Machine-learning estimates, not calculations

When substitutional Se on the O sublattice paired with a N_i interstitial in monoclinic HfO2 is calculated with ML-predicted HSE06, the reaction energy gain for Se_O(0) + N_i(+2) → Se_O–N_i(+2) is 0.59 eV. We ran ML-estimated HSE06 on Al on Ga's site next to N on Sb's site in zinc-blende GaSb in F-43m and found that its binding energy (positive if they attract) (between neutral defects) is 0.31 eV. We ran ML-estimated HSE06 on the 1NN complex of interstitial Fe with Si at an interstitial site in silicon and found that its energy lowering upon pairing, Fe_i(+1) + Si_i(+1) → Fe_i–Si_i(+2) is 0.79 eV. When the Re_W-Re_W complex in bulk 2H-WSe2 is calculated with estimated HSE06, the binding energy (positive if they attract) (Re_W(+1) + Re_W(+1) → Re_W–Re_W(+2)) is -0.48 eV. We ran surrogate HSE06 on an aluminum atom occupying a tungsten site next to yttrium on the tungsten site in tungstenite (WS2) in P63/mmc and found that its binding energy for E_F pinned at mid-gap is -0.11 eV. When Be on C's site next to Sb on C's site in diamond is calculated with ML-HSE06, the Fermi-level-dependent binding energy at the valence band's top is 4.43 eV. When the nearest-neighbour pair of a single Ge atom replacing Zr and the O monovacancy in HfZrO4 in Pc (an ordered alloy) is calculated with surrogate HSE06, the binding energy (attraction positive) for Ge_Zr(0) + v_O(+2) → Ge_Zr–v_O(+2) is 0.94 eV. We ran ML-predicted HSE06 on Ga occupying one La site directly beside a single Ga atom replacing Al in rhombohedral LaAlO3 and found that its binding energy (attraction positive) for Ga_Al(0) + Ga_La(0) → Ga_Al–Ga_La(0) is 0.11 eV. We ran ML-predicted HSE06 on F at a site normally held by O and Nb substituting for Mg side by side in rock-salt MgO and found that its binding energy (positive if they attract) (F_O(+1) + Nb_Mg(0) → F_O–Nb_Mg(+1)) is 0.24 eV. When P on Ga's site next to Ti on In's site in InGaZnO4 in P2/m (an ordered alloy) is calculated with ML-estimated HSE06, the defect-pair binding energy for P_Ga(0) + Ti_In(+1) → P_Ga–Ti_In(+1) is 0.13 eV. When C on N's site next to Ca on Ga's site in wurtzite GaN is calculated with estimated HSE06, the binding energy (positive if they attract) (C_N(0) + Ca_Ga(-1) → C_N–Ca_Ga(-1)) is 0.41 eV. When substitutional N on the C site and a single S atom replacing C side by side in 3C-SiC in F-43m is calculated with ML-HSE06, the binding energy of the pair in charge state +1 is -0.11 eV. We ran ML-estimated HSE06 on Li on Al's site next to Sn on Al's site in wurtzite AlN and found that its neutral complex dissociation energy is 4.34 eV. We ran ML-HSE06 on a complex of B substituting for Si and Nb replacing a Si atom in α-quartz SiO2 in P3221 and found that its binding energy (attraction positive) for B_Si(0) + Nb_Si(+1) → B_Si–Nb_Si(+1) is 0.43 eV. We ran ML-HSE06 on the B_Sn-B_Sn pair in rutile SnO2 and found that its charge-conserving binding energy for B_Sn(0) + B_Sn(0) → B_Sn–B_Sn(0) is 1.43 eV. We ran estimated HSE06 on substitutional lanthanum on the hafnium sublattice next to a V_Si vacancy in hafnon, HfSiO4 and found that its binding energy of the complex formed via La_Hf(-1) + v_Si(-4) → La_Hf–v_Si(-5) is -0.91 eV. When the I_O-H_i complex in bixbyite In2O3 in Ia-3 is calculated with surrogate HSE06, the E_B (neutral) is -0.24 eV. When substitutional Sr on the La site and Sc occupying one La site on neighbouring sites in hexagonal La2O3 is calculated with ML-estimated HSE06, the binding energy when E_F lies at mid-gap is 0.14 eV. When Ba on Y's site next to interstitial Co in cubic Y2O3 in Ia-3 is calculated with estimated HSE06, the binding energy of the -2 complex is -0.08 eV. We ran ML-estimated HSE06 on Ti occupying one Ga site and the Cl-on-P substitution side by side in zinc-blende GaP and found that its stabilization energy of the pair in Cl_P(+2) + Ti_Ga(0) → Cl_P–Ti_Ga(+2) is 0.49 eV. When a complex of Be on the Zr site and La in place of one Zr atom in monoclinic ZrO2 is calculated with surrogate HSE06, the fixed-charge binding energy (q = 0) is 1.74 eV. When Al on Ge's site next to W on Ge's site in rutile GeO2 in P42/mnm is calculated with ML-predicted HSE06, the charge-conserving binding energy for Al_Ge(-1) + W_Ge(+1) → Al_Ge–W_Ge(0) is 0.49 eV. When F substituting for As beside Ba in place of one Ga atom in zinc-blende GaAs in F-43m is calculated with ML-predicted HSE06, the association energy for Ba_Ga(-1) + F_As(+2) → Ba_Ga–F_As(+1) is 2.15 eV. We ran estimated HSE06 on a complex of molybdenum at a gallium site and an extra, interstitial oxygen atom in monoclinic Ga2O3 and found that its binding energy (positive if they attract) (Fermi level at mid-gap) is 0.98 eV. When the Cl_i-H_i pair in CuAu-type InGaAs2 (an ordered alloy) is calculated with ML-HSE06, the stabilization energy of the pair in Cl_i(+1) + H_i(+1) → Cl_i–H_i(+2) is 0.1 eV. We ran estimated HSE06 on Sb on Cu's site next to a vacancy of Cu in cuprite Cu2O and found that its energy lowering upon pairing, Sb_Cu(+1) + v_Cu(-1) → Sb_Cu–v_Cu(0) is 0.83 eV. When As on the S sublattice as a nearest neighbour of the V_S defect in 2H-MoS2 is calculated with surrogate HSE06, the complex binding energy, As_S(-1) + v_S(-1) → As_S–v_S(-2) is -0.04 eV. We ran surrogate HSE06 on indium substituting for germanium paired with an iron atom at an interstitial site in diamond-cubic Ge and found that its binding energy (positive if they attract) (In_Ge(-1) + Fe_i(+1) + h⁺ → In_Ge–Fe_i(+1)) is 0.47 eV. We ran surrogate HSE06 on the 1NN complex of the Si_Ti substitutional defect with the La_Ti substitutional defect in anatase (TiO2) and found that its binding energy (positive if they attract) (between neutral defects) is 0.48 eV. When the C_O-C_Zr complex in zircon, ZrSiO4 is calculated with ML-HSE06, the binding energy (positive if they attract) (Fermi level at the valence band's top) is 2.17 eV.